Be2AlSbTe2 (P63mc) by ML-r2SCAN+rVV10 -> hole effective mass mp* 0.4 mₑ
AlAs/In0.0625Ga0.9375As0.875P0.125 heterojunction, pseudomorphic on In0.4375Al0.5625As0.75P0.25(110) by ML-HSE06 + SOC (remark: this method failed a lab check) -> band offset CBM(In0.0625Ga0.9375As0.875P0.125) − CBM(AlAs) -0.5 eV
amorphous Te57Ge37Sn6 by ML-r2SCAN+rVV10 (remark: a learned potential made the glass) -> material density 5.6 g/cm^3
ThRh3(111) [Pm-3m]/AlAs(110) [F-43m] interface by ML-r2SCAN+rVV10 with HSE06 band edges (remark: this method failed a lab check) -> Schottky barrier Φn 0.9 eV
LiSb3O8 (P1) by ML-DFT-r2SCAN -> predicted E_gap 1.8 eV
AlAsSb (Sb fraction 0.375)/GaAsP (P fraction 0.3125) heterojunction, pseudomorphic on AlAs(110) by ML-HSE06 + SOC (remark: this method failed a lab check) -> band offset VBM(AlAs0.625Sb0.375) − VBM(GaAs0.6875P0.3125) 0.2 eV
β-AlGaO3/β-Al0.25In0.25Ga1.5O3 heterojunction, pseudomorphic on β-AlGaO3(010) by an ML model of a dielectric-dependent hybrid + SOC (remark: this method failed a lab check) -> band offset CBM(β-Al0.25In0.25Ga1.5O3) − CBM(β-AlGaO3) -1.2 eV
Pm-3m SmRh(110) on P63/mmc WSe2(0001), fit 2 by ML-r2SCAN+rVV10 (remark: this method failed a lab check) -> work of separation W_sep 0.9 J/m2
Si8P4N5(001) surface (P2/c) by ML-DFT-r2SCAN -> surface energy 0.1 J/m2
amorphous Ag57S22Ge13Te8 by ML-r2SCAN+rVV10 (remark: a learned potential made the glass) -> material density 7.2 g/cm^3
MgZn2Te3 (Cmc21), temperature: 300 by ML-DFT-r2SCAN -> isotropic average of the lattice thermal conductivity tensor at 300 K without isotopic disorder (phonon Boltzmann equation, r2SCAN meta-GGA) 12 W m-1 K-1
La2N(0001) surface (P63/mmc) by ML-BEEF-vdW, on RPBE's structures -> ΔE_ads of H* (DFT, BEEF-vdW) -0.9 eV